Learned estimates of DFT results for materials that may not exist (not first-principles results).

[ML-r²SCAN+rVV10] non-crystalline Hf0.66Al0.19Si0.15O1.712N0.129 (remark: a learned potential made the glass): density ρ = 7.5 g/cm3
[ML-r²SCAN+rVV10] non-crystalline Zr0.56Si0.38La0.06O0.769N0.801 (remark: a learned potential made the glass): density ρ = 4.8 g/cm3
[ML-r²SCAN+rVV10] La–Mg–Y–O glass (26.6 at.% La, 11.4 at.% Mg, 4.2 at.% Y and 57.7 at.% O) (remark: a learned potential made the glass): density ρ = 5.6 g/cm3
[ML-r²SCAN+rVV10] non-crystalline Ge40Sb13Te47 (at.%) (remark: a learned potential made the glass): density ρ = 5.6 g/cm3
[ML-r²SCAN+rVV10] non-crystalline (B2O3)0.87(Al2O3)0.13 (remark: a learned potential made the glass): density ρ = 2.0 g/cm3
[ML-r²SCAN+rVV10] non-crystalline (Y2O3)0.36(SiO2)0.331(BaO)0.23(La2O3)0.079 (remark: a learned potential made the glass): density ρ = 4.9 g/cm3
[ML-r²SCAN+rVV10] non-crystalline Ge35As14Se51 (at.%) (remark: a learned potential made the glass): density ρ = 4.5 g/cm3
[ML-r²SCAN+rVV10] amorphous Zn64Ni28In8 oxide (remark: a learned potential made the glass): density ρ = 5.7 g/cm3
[ML-r²SCAN+rVV10] non-crystalline Si0.7Al0.22Ti0.08O0.667N0.815 (remark: a learned potential made the glass): density ρ = 3.0 g/cm3
[ML-r²SCAN+rVV10] non-crystalline (In2O3)0.645(P2O5)0.224(SnO2)0.131 (remark: a learned potential made the glass): density ρ = 5.8 g/cm3
[ML-r²SCAN+rVV10] non-crystalline Zr0.83La0.17O1.166N0.5 (remark: a learned potential made the glass): density ρ = 5.7 g/cm3
[ML-r²SCAN+rVV10] non-crystalline (ZnO)0.7(TiO2)0.24(HfO2)0.06 (remark: a learned potential made the glass): density ρ = 5.6 g/cm3
[ML-r²SCAN+rVV10] non-crystalline (Al2O3)0.336(ZrO2)0.54(La2O3)0.124 (remark: a learned potential made the glass): density ρ = 4.8 g/cm3
[ML-r²SCAN+rVV10] non-crystalline Ga0.71Al0.14B0.07Mg0.08O0.277N0.789 (remark: a learned potential made the glass): density ρ = 4.7 g/cm3
[ML-r²SCAN+rVV10] non-crystalline (SiO2)0.443(MgO)0.42(B2O3)0.136 (remark: a learned potential made the glass): density ρ = 2.5 g/cm3
[ML-r²SCAN+rVV10] non-crystalline Sc0.65Hf0.35O0.67N0.67 (remark: a learned potential made the glass): density ρ = 6.2 g/cm3
[ML-r²SCAN+rVV10] Zn–W–In–O glass (25.5 at.% Zn, 9.8 at.% W, 3.9 at.% In and 60.8 at.% O) (remark: a learned potential made the glass): density ρ = 6.2 g/cm3
[ML-r²SCAN+rVV10] amorphous Ge33W5Te62 (remark: a learned potential made the glass): density ρ = 5.5 g/cm3
[ML-DFT-r2SCAN] non-crystalline Ni76Pd15P5N4 (at.%) (remark: a learned potential made the glass): density ρ = 9.2 g/cm3
[ML-r²SCAN+rVV10] amorphous Ta72Co28 oxide (remark: a learned potential made the glass): density ρ = 7.3 g/cm3
[ML-r²SCAN+rVV10] non-crystalline (Ta2O5)0.78(P2O5)0.17(Nb2O5)0.05 (remark: a learned potential made the glass): density ρ = 6.4 g/cm3
[ML-DFT-r2SCAN] a-W64Ni25P11 (at.%) (remark: a learned potential made the glass): density ρ = 15.8 g/cm3
[ML-r²SCAN+rVV10] non-crystalline (ZrO2)0.958(Al2O3)0.042 (remark: a learned potential made the glass): density ρ = 5.4 g/cm3
[ML-r²SCAN+rVV10] amorphous Sb59Ga25Ir16 oxide (remark: a learned potential made the glass): density ρ = 6.1 g/cm3